{"compound": "Ga3AlN4", "space_group": "Cm, #8", "system": "tantalum-for-gallium substitution, growth conditions giving the lowest defect formation energy", "method": "ML-r2SCAN with HSE06 band edges", "remark": "further charges may be stable", "defect formation enthalpy with the Fermi energy at midgap [eV]": 1.44}
{"compound": "Cu3Au(111)/Ti2N(111)", "method": "ML-r2SCAN+rVV10", "remark": "this method failed a lab check", "ideal work of separation [J m⁻²]": 2.71}